Within ML-r2SCAN with HSE06's shift, a-Si$_{0.68}$Mg$_{0.32}$O$_{0.911}$N$_{0.513}$ (remark: a learned potential made the glass; this method failed a lab check) is found to have an estimated Tauc gap of 5.3 eV. Within ML-DFT-r2SCAN, amorphous Al54As46 oxide (remark: a learned potential made the glass) is found to have an energy of formation (E$_{form}$) of -2.6 eV per atom. Within ML-r2SCAN+rVV10 with HSE06 band edges, the BaO(001)/Cu(001) interface is found to have a Schottky barrier Φ$_n$ of 1.3 eV. trigonal Sr$_3$La$_2$Ti$_4$Tl$_6$O$_{17}$ [P-3m1, trigonal] was studied in ML-DFT-r2SCAN, where its low-frequency dielectric constant equals 23. Within ML-r2SCAN with HSE06 band edges, Ti$_3$Pt on top of O-terminated diamond(111) (remark: this method failed a lab check) is found to have a Schottky barrier Φ$_n$ of 3.2 eV. Within ML-DFT-HSE06, monoclinic CaAl$_{12}$O$_{19}$ (calcium hexaaluminate) [C2, monoclinic] is found to have a high-frequency dielectric constant of 3.0. tetragonal La$_2$Sn [I4/mmm, tetragonal] was studied in ML-DFT-r2SCAN, where its Drude plasma frequency equals 2.7 eV. triclinic Bi$_{14}$MoSe$_{24}$ [P1, triclinic] was studied in ML-DFT-HSE06, where its estimated band-gap energy equals 0.7 eV. Within ML-DFT-r2SCAN, monoclinic Sc$_2$V$_5$FeGe$_3$C$_3$ [C2, monoclinic] is found to have a shear modulus G of 99 GPa. Within ML-r2SCAN+rVV10, the LaScO$_3$(001)/Au(001) interface (remark: this method failed a lab check) is found to have an ideal work of separation (W$_{sep}$) of 1.0 J/m^2. Within ML-HSE06+SOC, In0.125Al0.4375Ga0.4375As/AlAs0.9375P0.0625 on In0.45Ga0.55As(110) (remark: this method failed a lab check) is found to have a band offset VBM(In$_{0.125}$Al$_{0.4375}$Ga$_{0.4375}$As) − VBM(AlAs$_{0.9375}$P$_{0.0625}$) of 0.3 eV. amorphous Si34Se60Te6 was studied in ML-r2SCAN with HSE06's shift (remark: a learned potential made the glass; this method failed a lab check), where its estimated Tauc gap equals 2.4 eV. Within ML-r2SCAN+rVV10, Zr3BiI2Br3Cl7 [Amm2] is found to have a shear modulus G of 7 GPa. Within ML-DFT-r2SCAN, monoclinic Mg$_6$IrPt$_5$ [P2/m, monoclinic] is found to have an incompressibility of 140 GPa. Within ML-r2SCAN+rVV10 with HSE06 band edges, GeSe monolayer/Bi(0001) (remark: this method failed a lab check) is found to have a Schottky barrier Φ$_n$ of 1.0 eV. Tm5Mg3Co4Cu3Ge13 [F-43m] was studied in ML-DFT-r2SCAN (remark: 4f levels left out), where its estimated band-gap energy equals 0.0 eV. Within ML-r2SCAN+rVV10, hexagonal K$_2$PbCdCl$_6$ [P6$_3$/m, hexagonal] is found to have an incompressibility of 25 GPa. monoclinic Cu$_2$WO$_5$ [C2/m, monoclinic] was studied in ML-DFT-r2SCAN, where its CBM effective mass equals 10 m0. Boron vacancy hopping in orthorhombic IrB (iridium monoboride) [Pnma, orthorhombic] (path: the easiest) was studied in ML-r2SCAN on a learned potential's paths, where its E$_{mig}$ equals 1.2 eV. The point defect Cl$_{O}$ in monoclinic Cs$_2$C$_2$O$_4$ (cesium oxalate) [P2$_1$/c, monoclinic] (in the growth that favours it most) was studied in ML-r2SCAN with HSE06 band edges (remark: further charges may be stable), where its formation energy (E$_F$ = E$_g$/2) equals 2.7 eV. Within ML-r2SCAN+rVV10 with HSE06 band edges, P63/mcm Nb5N6(0001) on P-3m1 SrMg2Bi2(0001) (remark: this method failed a lab check) is found to have a Schottky barrier Φ$_n$ of 0.3 eV. Within ML-r2SCAN+rVV10, rhombohedral Ca$_{12}$UW$_3$O$_{24}$ [R-3, rhombohedral] is found to have a hole effective mass of 9 m0. Within ML-r2SCAN+rVV10 with HSE06 band edges, Fm-3m LaN(100) on Fd-3m Ge(100), fit 4 is found to have a band offset VBM(LaN) − VBM(Ge) of -1.1 eV. a-Ga$_{49}$Te$_{32}$Se$_{19}$ was studied in ML-r2SCAN+rVV10 (remark: a learned potential made the glass), where its Young's modulus equals 40 GPa.